{"formula": "tetragonal Al₃CuRe₄Pt₃", "sg": "I4/mmm", "xc": "ML-DFT-r2SCAN", "ε2^inter(5 eV)": 10.2}
{"formula": "orthorhombic VGdFe₂", "sg": "C222₁", "xc": "ML-DFT-r2SCAN", "ε2^inter(5 eV)": 7.84}
{"formula": "monoclinic Pd₈Ge₂As", "sg": "C2/m", "xc": "ML-DFT-r2SCAN", "ε2^inter(5 eV)": 6.68}
{"formula": "orthorhombic HfTaSi", "sg": "Pnma", "xc": "ML-DFT-r2SCAN", "ε2^inter(5 eV)": 9.8}
{"formula": "tetragonal ScSiAu₂", "sg": "I4̄m2", "xc": "ML-DFT-r2SCAN", "ε2^inter(5 eV)": 7.71}
{"formula": "MgNi3Ga2", "sg": "P6/mmm", "xc": "ML-DFT-r2SCAN", "ε2^inter(5 eV)": 7.31}
{"formula": "cubic Ti₂Zn₈FePd", "sg": "F4̄3m", "xc": "ML-DFT-r2SCAN", "ε2^inter(5 eV)": 8.7}
{"formula": "trigonal Mg₂Nb₂C", "sg": "P3̄m1", "xc": "ML-DFT-r2SCAN", "ε2^inter(5 eV)": 6.81}
{"formula": "Ti2CuAu2", "sg": "P4/mbm", "xc": "ML-DFT-r2SCAN", "ε2^inter(5 eV)": 8.41}
{"formula": "Mn2Zn9Pd3", "sg": "P21", "xc": "ML-DFT-r2SCAN", "ε2^inter(5 eV)": 6.79}
{"formula": "tetragonal TiNb₄S₄", "sg": "I4/m", "xc": "ML-r²SCAN+rVV10", "ε2^inter(5 eV)": 7.86}
{"formula": "hexagonal Zr₂MgGa₉", "sg": "P6/mmm", "xc": "ML-DFT-r2SCAN", "ε2^inter(5 eV)": 7.72}
{"formula": "hexagonal Hf₅SnSb₃", "sg": "P6₃/mcm", "xc": "ML-DFT-r2SCAN", "ε2^inter(5 eV)": 12.2}
{"formula": "hexagonal Ce₃Al₁₁B₄", "sg": "P6/mmm", "xc": "ML-DFT-r2SCAN", "ε2^inter(5 eV)": 8.9}
{"formula": "monoclinic Ba₂Pd₆BiTe", "sg": "C2/m", "xc": "ML-r²SCAN+rVV10", "ε2^inter(5 eV)": 4.98}
{"formula": "VCeSnC", "sg": "P-3m1", "xc": "ML-DFT-r2SCAN", "ε2^inter(5 eV)": 11.1}